* monoclinic As2Te3 (100) with a hexagonal Mg (0001) overlayer: ML-r2SCAN+rVV10 with HSE06 band edges (remark: this method failed a lab check) electron barrier 0.13 eV
* monolayer MoTe2 on Tl(0001): ML-r2SCAN+rVV10 unrelaxed work of separation 0.48 J/m²